Q: What does ML-r2SCAN meta-GGA give for rhombohedral MnCoPtGa in R3m, no. 160?
A: The predicted electronic band gap is 0.00 eV.

Task: estimate the ML-r2SCAN meta-GGA result for amorphous Si61La25Al14 oxynitride with 9% N (remark: a learned potential made the glass).
Answer: form. energy -2.98 eV/atom

Task: estimate the ML-r2SCAN meta-GGA result for Mg in Cu at 900 K.
Answer: GB segregation free energy -0.44 eV

Q: What does ML-HSE06 hybrid DFT give for In2GeSe5 in P-1?
A: The predicted electronic band gap is 1.38 eV.

Task: estimate the ML-HSE06 on a learned potential's paths result for migration of the Zn vacancy in tetragonal HgZnTe$_2$ in P-4m2, no. 115 (ion charge: 2, path: the easiest).
Answer: migration energy 1.31 eV

Q: What does ML-r2SCAN meta-GGA give for crystalline Ti$_3$HfN$_4$ deposited on HfO$_2$, with 4.5 interfacial O atoms per nm² (remark: a learned potential made the glass)?
A: The work of separation with slabs frozen at the interface geometry is 4.81 J/m².

Task: estimate the ML-r2SCAN+rVV10 result for Pd(111) on a Cu$_2$O(111) substrate (remark: this method failed a lab check).
Answer: reversible work per unit area to separate the interface into two free surfaces 2.16 J/m²

Q: What does ML-r2SCANh give for MgMnTe2 in P2/c?
A: The predicted electronic band gap is 1.95 eV.

Q: What does ML-r2SCANh give for trigonal Al$_3$Zn$_3$In$_2$As$_7$ in P31c, no. 159?
A: The static dielectric constant ε$_0$ is 13.7.

Q: What does ML-r2SCAN, averaged at 300 K, over all directions give for triclinic Cu$_3$Lu$_2$Si$_3$O$_{12}$ in P-1, no. 2?
A: The average hole effective mass is 13.4 m_0.

Task: estimate the ML-r2SCAN+rVV10 with HSE06 band edges result for Pd(111) on a 4H-structured SiC(11−20) substrate.
Answer: φ$_{Bn}$ 1.77 eV

Q: What does ML-r2SCAN+rVV10 with HSE06 band edges give for I4/mmm VNi3(112) on P4mm PbTiO3(100) (remark: this method failed a lab check)?
A: The φ$_{Bn}$ is 0.41 eV.

Task: estimate the ML-r2SCAN meta-GGA result for an orthorhombic ThTi$_6$N$_2$(0 0 1) slab in P2$_1$2$_1$2, no. 18.
Answer: ΔE_CO* (r2SCAN) -3.59 eV

Task: estimate the ML-HSE06 hybrid DFT result for monoclinic Fr$_2$MoCl$_4$F$_2$ in C2/m, no. 12.
Answer: predicted electronic band gap 2.13 eV

Task: estimate the ML-r2SCAN meta-GGA result for orthorhombic TiRh$_5$ in Cmmm, no. 65.
Answer: predicted electronic band gap 0.00 eV

Q: What does ML-r2SCAN+rVV10 give for monolayer GaS on Re(0001)?
A: The unrelaxed interfacial cleavage energy is 1.08 J/m².